# Approximate values from a learned model for known or invented materials (not simulated directly)

compound  symmetry  theory  refractive index n
SrY2Se4  Pnma  ML-r²SCAN and r²SCAN+rVV10  2.48